Estimates for ideal, clean interfaces

With surrogate r²SCAN+rVV10, we obtain for Zr3Te(101) [I-4] on ScPO4(100) [I4_1/amd] (remark: this method failed a lab check: work of separation) a work of separation per unit area of 1.22 J/m².
Calculations on TaGe2(0001) [P6_222] on Ni3P(101) [I-4] with surrogate r²SCAN+rVV10 yield a work of separation per unit area of 3.25 J/m².
With surrogate r²SCAN+rVV10, we obtain for a film of Sn(100) on NbB(111) (CrB type) (remark: this method has passed no lab check, and failed one on pairs that react) an interface separation energy of 2.38 J/m².
Calculations on Ni3C(11-23) [R-3c] on YbHg(111) [Pm-3m] with surrogate r²SCAN+rVV10 yield a work of separation per unit area of 2.7 J/m².
Calculations on Pm-3m TiTc(111) on Fd-3m LaNi2(100) with surrogate r²SCAN+rVV10 yield a work of separation per unit area of 3.65 J/m².
With surrogate r²SCAN+rVV10, we obtain for Ru2Si(010) [Pnma] on HfB12(110) [Fm-3m] a work of separation per unit area of 4.89 J/m².
With surrogate r²SCAN+rVV10, we obtain for a film of Sr(111) on N-terminated TaN(0001) (tungsten carbide structure) (remark: this method has passed no lab check, and failed one on pairs that react) an interface separation energy of 3.58 J/m².
Calculations on YGe3(001) [Cmcm] on Nb2C(100) [Pnma] with surrogate r²SCAN+rVV10 yield a work of separation per unit area of 2.93 J/m².
With surrogate r²SCAN+rVV10, we obtain for NbAs(103) [I4_1md] on RbNdSe2(0001) [R-3m] (remark: this method failed a lab check: work of separation) a work of separation per unit area of 0.36 J/m².
Calculations on AlTaO4(010) [Pbcn] on RbSmSe2(10-14) [R-3m] with surrogate r²SCAN+rVV10 yield a work of separation per unit area of 0.97 J/m².
With surrogate r²SCAN+rVV10, we obtain for Pm-3m PaIr3(100) on P63/mmc Cr2AlC(0001) a work of separation per unit area of 5.47 J/m².
With surrogate r²SCAN+rVV10, we obtain for YSe(100) [Fm-3m] on ThRh3(100) [Pm-3m] a work of separation per unit area of 3.13 J/m².
With surrogate r²SCAN+rVV10, we obtain for YbIn(110) [Pm-3m] on IrO2(110) [P4_2/mnm] a work of separation per unit area of 3.45 J/m².
Calculations on LiGa(110) [Fd-3m] on Ba2Nb5O9(001) [P4/mmm] with surrogate r²SCAN+rVV10 yield a work of separation per unit area of 1.25 J/m².
Calculations on C2/m Ta2Te3(20-1) on P4/mbm Nb3Si2(100) with surrogate r²SCAN+rVV10 yield a work of separation per unit area of 1.73 J/m².
With surrogate r²SCAN+rVV10, we obtain for BaS3(101) [P-42_1m] on CuInSe2(101) [I-42d] a work of separation per unit area of 0.48 J/m².
With surrogate r²SCAN+rVV10, we obtain for SrGa4(103) [I4/mmm] on Ir(111) [Fm-3m] a work of separation per unit area of 3.26 J/m².
With surrogate r²SCAN+rVV10, we obtain for ThGe(100) [Fm-3m] on Y2BiO2(001) [I4/mmm] a work of separation per unit area of 1.83 J/m².
With surrogate r²SCAN+rVV10, we obtain for NdZn(100) [Pm-3m] on BaCu2O2(001) [I4_1/amd] (remark: this method failed a lab check: work of separation) a work of separation per unit area of 2.54 J/m².
Calculations on PtTe2(0001) [P-3m1] on CaCrO4(101) [I4_1/amd] with surrogate r²SCAN+rVV10 (remark: this method failed a lab check: work of separation) yield a work of separation per unit area of 0.32 J/m².
With surrogate r²SCAN+rVV10, we obtain for TiSi(001) [Pnma] on TbVO4(100) [I4_1/amd] (remark: this method failed a lab check: work of separation) a work of separation per unit area of 1.58 J/m².
With surrogate r²SCAN+rVV10, we obtain for Fm-3m Cs2GeF6(110) on I-42m NiSi3P4(100) a work of separation per unit area of 0.18 J/m².
With surrogate r²SCAN+rVV10, we obtain for Cmcm SrSn(001) on R-3m CdCN2(11-20) (remark: this method failed a lab check: work of separation) a work of separation per unit area of 1.06 J/m².
Calculations on PdTe(10-10) [P6_3/mmc] on ZrO2(100) [P4_2/nmc] with surrogate r²SCAN+rVV10 (remark: this method failed a lab check: work of separation) yield a work of separation per unit area of 0.42 J/m².
With surrogate r²SCAN+rVV10, we obtain for R-3m Sb(0001) on Pmn21 TaIrTe4(001) a work of separation per unit area of 0.31 J/m².
Calculations on TiSi2(021) [Cmcm] on Cu(111) [Fm-3m] with surrogate r²SCAN+rVV10 yield a work of separation per unit area of 2.88 J/m².
Calculations on P-3m1 NiTe2(0001) on P21/m TaSe3(001) with surrogate r²SCAN+rVV10 yield a work of separation per unit area of 0.38 J/m².
Calculations on Ba(110) on Ta-ended Ta2N(0001) (ε-Fe2N structure) with surrogate r²SCAN+rVV10 (remark: this method has passed no lab check, and failed one on pairs that react) yield an interface separation energy of 2.08 J/m².
Calculations on ZrIr3(111) [Pm-3m] on LaMg(100) [Pm-3m] with surrogate r²SCAN+rVV10 yield a work of separation per unit area of 3.25 J/m².
With surrogate r²SCAN+rVV10, we obtain for Ba3SnO(100) [Pm-3m] on YB2(11-20) [P6/mmm] a work of separation per unit area of 1.66 J/m².
With surrogate r²SCAN+rVV10, we obtain for W(100) [Im-3m] on Ti2InN(0001) [P6_3/mmc] a work of separation per unit area of 5.1 J/m².
Calculations on P42/mnm V8N(100) on Fm-3m VN(100) with surrogate r²SCAN+rVV10 yield a work of separation per unit area of 4.53 J/m².